Estimated by a model fitted to DFT

Calculations on a vacancy of B next to interstitial Cu in BN (F-43m) with surrogate hybrid DFT (HSE06) yield a pairing energy ((Va_{B}–Cu_{i})^× from Va_{B}′ + Cu_{i}^•, positive means attraction) of 4.95 eV.

Calculations on a vanadium interstitial complexed with W incorporated on the Zr sublattice in baddeleyite (zirconium dioxide) with ML-predicted hybrid DFT (HSE06) yield a pairing energy ((W_{Zr}–vanadium_{i})^• from W_{Zr}^× + vanadium_{i}^•, positive means attraction) of 0.7 eV.

With ML-predicted hybrid DFT (HSE06), we obtain for Sc incorporated on the In sublattice complexed with C incorporated on the As sublattice in CuAu-I ordered InGaAs2 (ordered alloy structure) a pairing energy (Fermi energy at the valence band edge, positive means attraction) of -0.01 eV.

Calculations on Sc incorporated on the C sublattice complexed with S incorporated on the C sublattice in 3C-silicon carbide with surrogate hybrid DFT (HSE06) yield a pairing energy ((S_{C}–Sc_{C})^•• from S_{C}^•• + Sc_{C}^×, positive means attraction) of 0.3 eV.

Calculations on a H interstitial complexed with Ti incorporated on the Hf sublattice in m-hafnia with estimated hybrid DFT (HSE06) yield a pairing energy ((Ti_{Hf}–H_{i})^× from Ti_{Hf}′ + H_{i}^•, positive means attraction) of 0.57 eV.

With ML-estimated hybrid DFT (HSE06), we obtain for a Na interstitial complexed with a Fe interstitial in quartz (silicon dioxide) (P3_221) a pairing energy ((Fe_{i}–Na_{i})^••• from Fe_{i}^•• + Na_{i}^•, positive means attraction) of -1.72 eV.

With ML-estimated hybrid DFT (HSE06), we obtain for Y on Ce's site next to interstitial O in ceria (CeO2) (Fm-3m) a pairing energy ((Y_{Ce}–O_{i})′′′ from Y_{Ce}′ + O_{i}′′, positive means attraction) of 0.19 eV.

With surrogate hybrid DFT (HSE06), we obtain for Zr incorporated on the Al sublattice complexed with Si incorporated on the O sublattice in alpha-aluminum oxide (R-3c) a pairing energy ((Si_{O}–Zr_{Al})^••••••• from Si_{O}^•••••• + Zr_{Al}^•, positive means attraction) of -2.02 eV.

Calculations on a F interstitial complexed with a vacant As site in zinc-blende gallium(III) arsenide (F-43m) with estimated hybrid DFT (HSE06) yield a pairing energy ((Va_{As}–F_{i})^× from Va_{As}^• + F_{i}′, positive means attraction) of 1.62 eV.

With surrogate hybrid DFT (HSE06), we obtain for a substitutional P impurity complexed with a substitutional K impurity in c-silicon a pairing energy ((K_{Si}–P_{Si})′ from K_{Si}′′ + P_{Si}^•, positive means attraction) of 1.74 eV.

With ML-hybrid DFT (HSE06), we obtain for Mg incorporated on the Zn sublattice complexed with Cd incorporated on the Zn sublattice in cubic zinc telluride a pairing energy (neutral defects, positive means attraction) of 0.06 eV.

Calculations on a Fe interstitial complexed with Be incorporated on the In sublattice in bixbyite indium(III) oxide (Ia-3) with estimated hybrid DFT (HSE06) yield a pairing energy (Fermi energy at mid-gap, positive means attraction) of 2.02 eV.

Calculations on Nb on Mg's site next to interstitial Cu in MgO (Fm-3m) with ML-estimated hybrid DFT (HSE06) yield a pairing energy ((Nb_{Mg}–Cu_{i})^••• from Nb_{Mg}^•• + Cu_{i}^•, positive means attraction) of -0.49 eV.

Calculations on S on N's site next to Sn on Si's site in β-Si3N4 (P63/m) with ML-estimated hybrid DFT (HSE06) yield a pairing energy ((S_{N}–Sn_{Si})′ from S_{N}^• + Sn_{Si}′′, positive means attraction) of 2.31 eV.

Calculations on the O self-interstitial complexed with Cd incorporated on the Ge sublattice in argutite (germania) with surrogate hybrid DFT (HSE06) yield a pairing energy (Fermi energy at the conduction band edge, positive means attraction) of -1.18 eV.

Calculations on a Na interstitial complexed with a substitutional Si impurity in cubic diamond (carbon) with estimated hybrid DFT (HSE06) yield a pairing energy (Fermi energy at the valence band edge, positive means attraction) of -0.18 eV.

Calculations on Fe incorporated on the Ti sublattice complexed with As incorporated on the O sublattice in anatase titania (I4_1/amd) with estimated hybrid DFT (HSE06) yield a pairing energy ((As_{O}–Fe_{Ti})^••••••• from As_{O}^••••••• + Fe_{Ti}^×, positive means attraction) of 0.79 eV.

Calculations on Li incorporated on the Zn sublattice complexed with Hf incorporated on the Zn sublattice in sphalerite zinc(II) selenide with ML-hybrid DFT (HSE06) yield a pairing energy ((Hf_{Zn}–Li_{Zn})^• from Hf_{Zn}^•• + Li_{Zn}′, positive means attraction) of 0.79 eV.

Calculations on a C interstitial complexed with Ga incorporated on the O sublattice in C-type yttria with estimated hybrid DFT (HSE06) yield a pairing energy (Fermi energy at mid-gap, positive means attraction) of 2.5 eV.

With ML-predicted hybrid DFT (HSE06), we obtain for Si incorporated on the In sublattice complexed with Cl incorporated on the P sublattice in zinc-blende indium(III) phosphide (F-43m) a pairing energy ((Cl_{P}–Si_{In})^••• from Cl_{P}^•• + Si_{In}^•, positive means attraction) of -0.76 eV.

Calculations on a Cr interstitial complexed with a Cl interstitial in 2H-molybdenum disulphide with estimated hybrid DFT (HSE06) yield a pairing energy (neutral defects, positive means attraction) of 1.13 eV.

With ML-predicted hybrid DFT (HSE06), we obtain for C incorporated on the W sublattice complexed with Be incorporated on the W sublattice in 2H-tungsten disulphide a pairing energy (neutral defects, positive means attraction) of 0.77 eV.

With ML-predicted hybrid DFT (HSE06), we obtain for a vacant P site complexed with La incorporated on the Ga sublattice in zinc-blende gallium(III) phosphide (F-43m) a pairing energy ((La_{Ga}–Va_{P})′ from La_{Ga}^× + Va_{P}′, positive means attraction) of 1.23 eV.

With ML-hybrid DFT (HSE06), we obtain for a F interstitial complexed with Mn incorporated on the Zn sublattice in monoclinic InGaZnO4 (IGZO) (P2/m) (ordered alloy structure) a pairing energy ((Mn_{Zn}–F_{i})^•• from Mn_{Zn}^•• + F_{i}^×, positive means attraction) of 0.67 eV.

Calculations on Ga on Cu's site next to Na on Cu's site in Cu2O (Pn-3m) with surrogate hybrid DFT (HSE06) yield a pairing energy ((Ga_{Cu}–Na_{Cu})^× from Ga_{Cu}^× + Na_{Cu}^×, positive means attraction) of 0.08 eV.

Calculations on a Na interstitial complexed with C incorporated on the O sublattice in monoclinic HfZrO4 (HZO) (Pc) (ordered alloy structure) with estimated hybrid DFT (HSE06) yield a pairing energy (neutral defects, positive means attraction) of 2.67 eV.

Calculations on Mn incorporated on the Al sublattice complexed with Ge incorporated on the Al sublattice in wurtzite aluminum nitride with ML-predicted hybrid DFT (HSE06) yield a pairing energy ((Ge_{Al}–Mn_{Al})^••• from Ge_{Al}^• + Mn_{Al}^••, positive means attraction) of -1.1 eV.

With estimated hybrid DFT (HSE06), we obtain for a Cr interstitial complexed with Mo incorporated on the Ga sublattice in monoclinic gallium(III) oxide a pairing energy (Fermi energy at mid-gap, positive means attraction) of -0.65 eV.

With ML-predicted hybrid DFT (HSE06), we obtain for Si incorporated on the Al sublattice complexed with C incorporated on the Al sublattice in zinc-blende aluminum arsenide a pairing energy (neutral defects, positive means attraction) of 1.07 eV.

Calculations on the Sb self-interstitial complexed with In incorporated on the Ga sublattice in zinc-blende gallium antimonide (F-43m) with estimated hybrid DFT (HSE06) yield a pairing energy ((In_{Ga}–Sb_{i})^• from In_{Ga}^× + Sb_{i}^•, positive means attraction) of 0.09 eV.

With ML-predicted hybrid DFT (HSE06), we obtain for N on O's site next to interstitial F in cubic Sc2O3 (Ia-3) a pairing energy ((N_{O}–F_{i})^•••• from N_{O}^•••• + F_{i}^×, positive means attraction) of 1.66 eV.

With ML-estimated hybrid DFT (HSE06), we obtain for I incorporated on the N sublattice complexed with C incorporated on the N sublattice in sinoite (disilicon dinitride oxide) a pairing energy (neutral defects, positive means attraction) of 1.65 eV.